crystal & symmetry & method & max. energy harvesting FoM [GPa] \\
\hline
Fe2AlSbS5 & P21 & ML-r²SCAN+rVV10 and r²SCAN & 0.53 \\
RbLiSO$_{4}$ & P6$_{3}$ & ML-r2SCAN & 0.34 \\
Rb4Cu8SnMo3S16 & Ama2 & ML-r²SCAN+rVV10 and r²SCAN & 0.31 \\
MgAl$_{2}$SiN$_{4}$ & P2$_{1}$ & ML-r2SCAN & 11.52 \\
GaV(P$_{2}$O$_{7}$)$_{2}$ & P1 & ML-r²SCAN+U and HSE06 & 1.41 \\
BaCaZnAsP & Cmc21 & ML-r2SCAN & 8.62 \\
InAgHg$_{2}$Te$_{2}$Se$_{2}$ & I$\bar{4}$m2 & ML-r2SCAN & 0.39 \\
Cu2Fe2O5 & Pna21 & ML-r²SCAN and HSE06 & 0.21 \\
RbRh$_{2}$TaSe$_{4}$ & Ama2 & ML-r²SCAN+rVV10 and r²SCAN & 0.93 \\
Cu2VO3(PO4) & Cm & ML-r²SCAN+U and HSE06 & 4.69 \\
HgZn$_{2}$SeS$_{2}$ & Cmc2$_{1}$ & ML-r²SCAN+rVV10 and r²SCAN & 1.15 \\
Al$_{2}$Te$_{2}$S & Cc & ML-r²SCAN+rVV10 and r²SCAN & 0.50 \\
Ca$_{2}$Zr$_{7}$GeRu$_{3}$O$_{24}$ & Cc & ML-r²SCAN+U & 12.13 \\
Rb$_{4}$V$_{5}$CdPtBrO$_{17}$ & P4 & ML-r2SCAN & 0.83 \\
PbSnO$_{4}$ & P1 & ML-r2SCAN & 1.94 \\
B$_{6}$RuSe$_{4}$S$_{4}$ & P2$_{1}$3 & ML-r2SCAN & 0.33 \\
Nb$_{2}$SeCl$_{4}$O & P321 & ML-r²SCAN+rVV10 and r²SCAN & 0.23 \\
Ho$_{2}$HfO$_{5}$ & Cmc2$_{1}$ & ML-r2SCAN & 0.25 \\
Bi$_{3}$GaO$_{6}$ & Cmc2$_{1}$ & ML-r2SCAN & 6.68 \\
Cu$_{16}$Cd$_{8}$ZrSn$_{7}$Te$_{32}$ & I$\bar{4}$2m & ML-r2SCAN & 0.00 \\
CaMgTe$_{2}$ & Pm & ML-r²SCAN+rVV10 and r²SCAN & 1.24 \\
Be$_{2}$ZnSb$_{2}$ & P3m1 & ML-r2SCAN & 4.70 \\
RuSeS & P2$_{1}$3 & ML-r2SCAN & 0.00 \\
HgGa$_{2}$Te$_{3}$Se & P1 & ML-r²SCAN+rVV10 and r²SCAN & 0.33 \\